Machine-learning estimates, not calculations

P63/mmc SrCuAs(10-10) on I-4 ZnAl2Te4(100); ML-estimated r2SCAN+rVV10; work of separation 0.6 J/m²
V-terminated SrVO₃ (001) with a Li (110) overlayer; ML-estimated r2SCAN+rVV10 (remark: this method has passed no lab check, and failed one on pairs that react); work of separation 2.18 J/m²
F-43m InAs(110) on I41/amd LuPO4(100); ML-estimated r2SCAN+rVV10; work of separation 0.71 J/m²
tetragonal AlInP₂ (100) [zincblende (110)]/orthorhombic PdS₂ (001); ML-estimated r2SCAN+rVV10; work of separation 0.29 J/m²
tetragonal TiGa₃ (101)/tetragonal W₅Si₃ (101); ML-estimated r2SCAN+rVV10; work of separation 4.16 J/m²
cubic HfO₂ (111)/cubic GaN (111)B; ML-estimated r2SCAN+rVV10; work of separation 3.08 J/m²
cubic Co (111)/hexagonal WC (10-11); ML-estimated r2SCAN+rVV10; work of separation 4.59 J/m²
I4/mcm Cr5B3(112) on Cmcm ScSi(001); ML-estimated r2SCAN+rVV10; work of separation 3.5 J/m²